Machine-learning estimates for materials that may not exist (not first-principles results)

ML-DFT-r2SCAN run on amorphous Ge34Ga9As33Se24 (remark: a learned potential made the glass) finished: static relative permittivity εr = 19.3
ML-DFT-r2SCAN run on a-Ba0.75Al0.15Te0.1O1.18 (remark: a learned potential made the glass) finished: static relative permittivity εr = 15.9